Approximate values from a learned model.

ML-r²SCAN run on AcNbO4 [No. 15] finished: stiffness coefficient c66 = 33.9 GPa
ML-r²SCAN run on NiZn2 [No. 8] finished: stiffness coefficient c66 = 69.5 GPa